Learned estimates of DFT results for possibly hypothetical materials (not first-principles results).

La2CuSb4 (P-4m2), (112) surface by ML-r2SCAN+rVV10 -> workfunction 4.13 eV
trigonal CaMn2GeN4 (P3_121, No. 152), (10-12) surface by ML-PBEsol -> workfunction 4.13 eV